compound & symmetry & theory & remark & gap slope with pressure [meV/GPa] \\
\hline
cadmium bromide (CdBr2) & P-3m1 & ML-r2SCAN+U+rVV10 & - & -38 \\
KSmP2S6 & P21 & ML-r2SCAN meta-GGA & 4f levels left out & -36 \\
Rb3NiF5 & P4/mbm & ML-r2SCAN meta-GGA & - & 4 \\
gallium vanadate (GaVO4) & Pbcn & ML-r2SCAN meta-GGA & - & 6 \\
SmCrSeO6 & P-31c & ML-r2SCAN+U & 4f levels left out & 14 \\
Sr5Ac6Sc9W10O45 & P-1 & ML-r2SCAN+U & - & -6 \\
La3ScAlCrS9 & Fm-3 & ML-r2SCAN+U & - & 4 \\
NbCuOs2O6 & Iba2 & ML-r2SCAN+U & - & -2 \\
BaGa7Mo3H7S13 & P-1 & ML-r2SCAN meta-GGA & - & -19 \\
As2P3O10 & P21/m & ML-r2SCAN+U & - & -3 \\
CSn2O4 & P42/mbc & ML-r2SCAN meta-GGA & - & -113 \\
Li6Sb2O7 & P1 & ML-r2SCAN meta-GGA & - & 1 \\
C8H6N2O4 & C2221 & ML-r2SCAN+rVV10 & - & -129 \\
K2Mo3Te4 & Pm-3m & ML-r2SCAN meta-GGA & - & -38 \\
Ra4Te3Se & Pmmm & ML-r2SCAN+rVV10 & - & -57 \\
Ta2Co2AlSb & I-42d & ML-r2SCAN meta-GGA & - & 3 \\
ScWAlO6 & P42nm & ML-r2SCAN meta-GGA & - & 6 \\
K2Li2SiO4 & Cmmm & ML-r2SCAN meta-GGA & - & 116 \\
Ca2P3S7N & Pbcn & ML-r2SCAN+rVV10 & - & -17 \\
Na2Y2TiSe6 & P-31m & ML-r2SCAN meta-GGA & - & -34 \\
Ra3Mo2O7 & Fmmm & ML-r2SCAN+U & - & -18 \\
Ca2AlW11O22 & Amm2 & ML-r2SCAN+U & - & -6 \\
AlAg3AsS5 & Pmn21 & ML-r2SCAN+rVV10 & - & -12 \\
Ca6TeSe4S & P-1 & ML-r2SCAN+rVV10 & - & -52 \\